# Output of a DFT surrogate for materials that may not exist (not simulated directly)

CF (polycarbon monofluoride) (P6₃mc, no. 186) was studied in ML-HSE06 hybrid DFT, where its predicted smallest direct gap equals 5.57 eV. Within ML-HSE06 hybrid DFT, NaNdGe₂O₆ (R32, no. 155) (remark: 4f levels left out) is found to have a predicted smallest direct gap of 4.86 eV.